Estimates, from a fitted model

compound | ML-estimated band gap [electron volts]
PBiSe₂O₈, 3.85
Sn₂Cd₃Na₂S₈, 2.50
Ag₆PSe₅Br, 1.51
CsPbBr₁.₃₃Cl₁.₆₇, 2.65
Na₂BaBr₄, 6.23
trigonal Ga₆Te₁₀Si (P3₁21, trigonal), 1.17
Tl₃NbS₃.₉Se₀.₁, 2.11
Cs₂Hg₀.₀₅Cd₀.₉₅SnTe₄, 1.33
Bi₂Se₁.₃₉Te₁.₆₁, 0.22
orthorhombic CdEuSiSe₄ (Ama2, orthorhombic), 2.41
Dy₄Ru₀.₂Ti₀.₈Se₄O₄, 0.31
LiMgO2, 4.49
La₀.₄₇Bi₁.₅₃S₃, 0.92
MgBr₂O₆, 5.49
CsCe9(Cd2S9)2, 2.30
Ba₀.₁Sr₂.₉V₂O₈, 3.74
CuAlS₁.₂₅Te₀.₇₅, 2.67
NaCa2V3O10, 3.02
MgYbCsS₃, 2.85
TmCu₃Se₃, 0.90
orthorhombic Sr₃Ho₂As₄O₁₆ (Pbcn, orthorhombic), 4.87
Cs₀.₆₅Rb₀.₃₅SnI₃, 1.37
Zr₅Cs₅Se₁₂, 1.46
Cr₂SrRb₂O₈, 2.71